crystal	space group	system	method	remark	result
ScNi2Al	Fm-3m	(111) surface	ML-r²SCAN+rVV10	-	surface energy 2.09 J/m2
a-Si₀.₇Sc₀.₃O₁.₈₅ deposited on 4H-SiC	-	-	ML-r²SCAN with hybrid band edges	a learned potential made the glass; this method failed a lab check	electron barrier 2.33 eV
amorphous Ga₁₁Ge₅Sb₆S₇₈	-	-	ML-HSE06	a learned potential made the glass	predicted gap without tail states 2.29 eV
Na₂ScCrIn₂SeS₇	#14	-	ML-r2SCAN	-	shear modulus 26.4 GPa
Sr0.5Pb0.5HfO3/Ca0.5Pb0.5ZrO3 on BaSn0.5Ge0.5O3(001)	-	-	an ML model of a dielectric-dependent hybrid with spin–orbit coupling	this method failed a lab check	hole barrier from the first layer into the second -0.21 eV
MoNiP2	P63/mmc	(0001) surface	ML-r2SCAN	-	work function 4.58 eV
KSn2Ge3	Cmcm	(130) surface	ML-r2SCAN	-	adsorption energy of HCOO by r2SCAN -2.02 eV
Pd(001) on a CaWO₄(001) substrate	-	-	ML-r²SCAN+rVV10 with HSE06 band edges	-	electron barrier 1.73 eV
Al16Si7C8SeS11	Cm	at 300 K	ML-r2SCAN	-	isotopically pure lattice thermal conductivity 38 W/(m K)
Cs₂SnCl₆(110) [Fm3̄m] grown on Rb₃AuO(110) [Pm3̄m]	-	-	ML-r²SCAN+rVV10 with HSE06 band edges	-	valence offset (film less substrate) -3.21 eV
In	#139	Ge in dilute solid solution	ML-r2SCAN	-	heat of solution from its element 0.75 eV
Cd₂Zn₂Te₃Se	#35	V_Se, under the most favorable growth conditions for the defect	ML-r²SCAN with HSE06 band edges	further charges may be stable	formation energy with Fermi level in mid gap 1.49 eV
β-AlGaO₃/β-Ga₁.₂₅Al₀.₇₅O₃, strained to β-Al₀.₅Ga₁.₅O₃ (001)	-	-	an ML model of a dielectric-dependent hybrid with spin–orbit coupling	this method failed a lab check	electron barrier from the first layer into the second -0.28 eV
ZnAl₂	#225	-	ML-r2SCAN	-	resistivity at 300 K 4.7 μΩ cm
Zn₃Mn deposited on a-HfSiO₄	-	-	ML-r2SCAN	a learned potential made the glass; this method failed a lab check	effective work function 4.04 eV
AlNb deposited on a-HfO₂	-	-	ML-r2SCAN	a learned potential made the glass; this method failed a lab check	effective work function 3.59 eV
Nd₂HfBe₂Nb	#82	-	ML-r2SCAN	-	shear modulus 25.2 GPa
amorphous Zr₁₄Ge₄₂Se₃₁Te₁₃	-	-	ML-r²SCAN+rVV10	a learned potential made the glass	density 5.12 g/cm³
amorphous Ti₀.₆₅Al₀.₂₆B₀.₀₉O₀.₈₇₅N₀.₆₃₃	-	-	ML-r2SCAN	a learned potential made the glass	static dielectric constant 23.9
Y₄AgInTi	#63	-	ML-r2SCAN	-	plasma frequency 1.61 eV
amorphous Sr49Si40Sc11 oxide	-	-	ML-r2SCAN	a learned potential made the glass	formation energy -3.24 eV/atom
Pd in the W matrix (T = 550 K)	-	-	ML-r2SCAN	-	free energy of segregation to grain boundaries -1.51 eV
SrSnO3/Na0.5Ag0.5NbO3 on PbZrO3(001)	-	-	an ML model of a dielectric-dependent hybrid with spin–orbit coupling	this method failed a lab check	electron barrier from the first layer into the second -0.40 eV
Sm₃Au₂Sn₃	#63	-	ML-r2SCAN	-	shear modulus 41.7 GPa
BaHfS3	Pnma	Nb on Hf's site	ML-r²SCAN+rVV10 with HSE06 band edges	further charges may be stable	transition level above valence band (+1/0) 1.42 eV
Tm4MgSnC2S2I4	P-3m1	-	ML-HSE06	4f levels left out	predicted band gap 0.91 eV
MgCu₂Ga	#225	-	ML-r2SCAN	-	formation energy -0.12 eV/atom
SnSb₂	#55	-	ML-r²SCAN+rVV10	-	shear modulus 14.6 GPa
Fm-3m Rb2S(111) on I-42d FeScTe2(101)	-	-	ML-r²SCAN+rVV10	this method failed a lab check	work of separation 0.40 J/m²
Na(100) [Im3̄m] on top of NaF(100) [Fm3̄m]	-	-	ML-r²SCAN+rVV10	this method failed a lab check	work of separation 0.17 J/m²
Ba2Zn2InGa2Pd	R3m	-	ML-r2SCAN	-	bulk modulus 46.2 GPa
a-Zr–Al–Ta–O–N (23.5 at.% Zr, 6.7 at.% Al, 4.9 at.% Ta, 55.8 at.% O and 9.1 at.% N)	-	-	ML-r²SCAN+rVV10	a learned potential made the glass	density 5.71 g/cm³